Machine-learning estimates, not calculations

m-HfO2, complex of substitutional Sc on the Hf sublattice and Se in place of one O atom / surrogate HSE06 / binding energy of the +3 complex 1.65 eV